According to ML-r2SCAN with HSE06 band edges, a Na substitutional on Sr (Na_{Sr}) in SrLaGa3O7 (Cmm2, #35) (growth conditions most conducive to defect formation) (remark: further charges may be stable) has a defect formation energy at the valence band maximum (q = -1) of 3.09 eV.
According to ML-r2SCAN+rVV10, amorphous silver-germanium-arsenic (32 at.% Ag, 7 at.% Ge and 61 at.% As) (remark: a learned potential made the glass) has a ⟨CN⟩ of 5.4.
According to ML-r²SCAN, K2CrO3(WO4) (P2_1/c, #14) has a hole density-of-states effective mass of 15.7 m₀.
According to ML-r2SCAN+U shifted to the HSE06 gap, Na2MnO3 (C2/m, #12) has a refractive-index anisotropy at 589 nm of 0.204.
According to ML-r²SCAN, BaNbAu2Ga (P42/mmc) has an imaginary part of the interband dielectric function at 1 eV of 22.6.
According to ML-r2SCAN+U shifted to the HSE06 gap, CaYNiF7 (P63mc) has a long-wavelength birefringence of 0.0159.
According to ML-r²SCAN, Hf11C8 (C2/m, #12) has an average volume per atom of 14.5 A^3/atom.
At the ML-r²SCAN level, SmIrSn (Pnma) shows a reflectance at a wavelength of 550 nm of 43.2 %.